Estimates, from a fitted model

# ML-estimated band gap [eV]; ML-estimated bulk modulus [GPa]; ML-estimated formation enthalpy [eV/at.]; ML-estimated average atomic volume [Å³/atom]
CrSiO₃ is 3.0 100 -2.66 10.88
In6O7 (P21/m) is 1.5 110 -1.70 14.64
Ge₂Bi₂Te₃.₆SeS₀.₄ is 0.46 40 -0.27 28.7
Ba₀.₇₅Be₀.₂₅Cu₂Se₂ is 1.9 57 -0.88 20.9
Zn₀.₂₇Hg₀.₇₃Se is 0.42 55 -0.37 26.8
HgGa4As4S is 1.1 71 -0.40 23.0
In₁.₈Ga₀.₂CuS₃.₅ is 1.6 62 -0.67 21.7
Sr₂Nd₂GeP₂O₁₂ is 5.8 110 -3.17 13.24
Na₂Ge₀.₉₅Si₀.₀₅PbSe₄ is 1.8 28 -0.77 26.3
ordered ZnPdS₀.₅Se₂.₅ is 1.1 49 -0.46 21.4
YON0.8I0.2 is 2.7 110 -2.63 15.58
BaLi₂AsSe₄ is 2.1 31 -1.21 25.7
Mn₄As₂Cl₃ is 2.2 33 -0.92 20.9
Ba3Ge2P2 is 0.62 39 -0.93 30.7
CaEuGeO₄ is 2.8 90 -2.90 14.71
Mg3Sb1.25Bi0.75 is 0.28 41 -0.44 26.6
Zn₁.₇₅Ca₀.₂₅NBr is 3.1 66 -0.82 18.54
Hf₀.₉₈Mn₀.₀₂Se₂ is 1.2 36 -1.46 24.9
Zn₀.₆₅₈Mn₀.₂₈₂Fe₀.₀₁Cr₀.₀₅O is 3.1 140 -1.89 11.93
Bi₁₃Se₁₇Br₃ is 0.71 35 -0.36 28.5
Pd₀.₉₆Mg₀.₀₄O is 0.80 190 -0.70 11.89
Ag₁.₅Tl₀.₅Hg₃Ge₂S₈ is 1.9 41 -0.33 23.5
N₃.₈₅O₀.₁₅Br₁₀ is 2.2 8 0.18 28.5
NaCo₀.₁Al₀.₉Si is 0.46 43 -0.17 21.0